Output of a DFT surrogate for known or invented materials.

I4/mmm Ba2HfS4(001) on 6H SiC(10-10), fit 3 / ML-r2SCAN+rVV10 (remark: this method failed a lab check) / work of separation per unit area: 1.4 J m⁻²
hexagonal NiSb (10-10) on a tetragonal AlInAs2 (112) [zincblende (110)] substrate / ML-r2SCAN+rVV10 (remark: this method failed a lab check) / work of separation per unit area: 0.9 J m⁻²
tetragonal TiAlN2 (001) [rock salt (100)] on a triclinic In4Sn3O12 (001) substrate, fit 2 / ML-r2SCAN+rVV10 (remark: this method failed a lab check) / work of separation per unit area: 3.0 J m⁻²
R-3m KTbS2(0001) on P42/mnm SnO2(100) / ML-r2SCAN+rVV10 (remark: this method failed a lab check) / work of separation per unit area: 0.4 J m⁻²
monoclinic NdS2 (100) on a tetragonal PtS (101) substrate / ML-r2SCAN+rVV10 (remark: this method failed a lab check) / work of separation per unit area: 1.0 J m⁻²
trigonal La2O2Se (0001) on a trirutile MgSb2O6 (100) substrate / ML-r2SCAN+rVV10 (remark: this method failed a lab check) / work of separation per unit area: 1.2 J m⁻²
orthorhombic Cu3Sn (100) on an orthorhombic PbO (100) substrate / ML-r2SCAN+rVV10 (remark: this method failed a lab check) / work of separation per unit area: 0.4 J m⁻²
tetragonal InPS4 (100) on a WC-type MoP (10-11) substrate / ML-r2SCAN+rVV10 (remark: this method failed a lab check) / work of separation per unit area: 1.6 J m⁻²
cubic SnTe (100) on a cubic GaN (100) substrate, fit 2 / ML-r2SCAN+rVV10 (remark: this method failed a lab check) / work of separation per unit area: 2.4 J m⁻²
monoclinic CaGa4O7 (20-1) on an orthorhombic CaTiO3 (001) substrate / ML-r2SCAN+rVV10 (remark: this method failed a lab check) / work of separation per unit area: 1.6 J m⁻²
cubic TiC (100) on a rhombohedral SnSb2Te4 (0001) substrate / ML-r2SCAN+rVV10 (remark: this method failed a lab check) / work of separation per unit area: 0.4 J m⁻²
hexagonal C (0001) on a fcc Os (111) substrate / ML-r2SCAN+rVV10 (remark: this method failed a lab check) / work of separation per unit area: 0.6 J m⁻²